Neural-network predictions for materials that may not exist (not first-principles results):

## Ba2InNiPRh (P3m1, no. 156)
ML-r2SCAN results
shear elastic modulus: 15.9 GPa